Estimates, from a fitted model

For each compound: ML-estimated point of fusion [K]; ML-estimated bulk modulus [GPa]
NCl3 (trichloramine): 192, 6.8
In2Pb3N3F9: 877, 41.2
Cu0.8Ag0.2Br (copper silver bromide): 712, 34.6
LiTlS2: 908, 36.7
La3Ga5O12: 1933, 138
Yb3Mn2: 977, 35.1